ML-r2SCAN predicts that Ca5As2Te2 (C2/m, monoclinic) has a shear modulus of 18 GPa.
ML-r2SCAN gives Nb2Au2GaSb (I-42d, tetragonal) a hole mass of 1.1 m_e.
ML-RPBE gives the (131) surface of HoFeGe2 (Cmcm) an adsorption energy of H by RPBE of -0.1 eV.
ML-r2SCAN predicts that a-Sc0.47Al0.34Si0.19O1.595 (remark: a learned potential made the glass) has a formation energy of -3.3 eV/atom.
ML-G0W0 with spin-orbit coupling predicts that Ba4TaTiFeO10 (Cmmm, orthorhombic) has an estimated band gap of 2.9 eV.
ML-r2SCAN gives a solid solution of indium in nickel at a temperature of 750 K a free energy of segregation to grain boundaries of -0.7 eV.
ML-r2SCAN gives ErMoO4Cl (C2/m, monoclinic) a static permittivity of 9.
ML-r2SCAN gives the (100) surface of BaMgCo2Al (Cmcm, orthorhombic) a work function of 3.0 eV.